Surrogate-model predictions for materials that may not exist (not calculations).

When orthorhombic Rb7H5O [Cmcm] is calculated with ML-r2SCAN shifted to the HSE06 gap, the reciprocal dispersive power is 14.6.